Q: What does ML-r2SCAN+rVV10 with HSE06 band edges give for the Au(001)/CaWO₄(001) interface?
A: The Schottky barrier Φn is 1.71 eV.

Q: What does ML-DFT (r2SCAN) give for a Sb₃Mo/amorphous ZrO₂ stack (remark: a learned potential made the glass; this method failed a lab check)?
A: The effective work function (EWF) is 4.63 eV.